Machine-learning estimates, not calculations

θ-Al2O3 (C2/m, No. 12), Si(i) diffusion, charge state +2; surrogate r2SCAN; migration barrier 0.88 eV